Q: What does ML-DFT-HSE06 give for Ge1 Sc4 Se3 (Pnnm)?
A: The estimated energy band gap is 0.00 eV.

Task: estimate the ML-DFT-HSE06 result for La4 Sb1 Te3 (Cmmm).
Answer: estimated energy band gap 0.00 eV

Q: What does ML-r2SCAN+rVV10 with HSE06 band edges give for LuN(100) covered by PbBrF(001)?
A: The valence band offset (PbBrF relative to LuN) is -3.31 eV.

Q: What does ML-r2SCAN+rVV10 with HSE06 band edges give for P212121 BaGeO3(001) on Pna21 ZnSiN2(100)?
A: The valence band offset (BaGeO3 relative to ZnSiN2) is -1.95 eV.

Task: estimate the ML-DD-RSH-CAM result for a Mg_Cu center in Cu1 S2 Y1 (Pnma) (remark: further charges may be stable).
Answer: (0/+) charge transition level above the VBM 3.06 eV

Task: estimate the ML-r2SCAN+rVV10 with HSE06 band edges result for 1L MoSSe (S side down) on an Au(100) electrode (remark: this method failed a lab check).
Answer: φ_Bn 0.51 eV

Q: What does ML-r2SCAN+rVV10 give for Ce1 Hg3 K2 S6 (C2/m)?
A: The estimated energy band gap is 1.19 eV.

Q: What does ML-DFT-r2SCAN give for amorphous 74Al2O3·26Nb2O5 (remark: a learned potential made the glass)?
A: The zero-frequency dielectric constant is 12.2.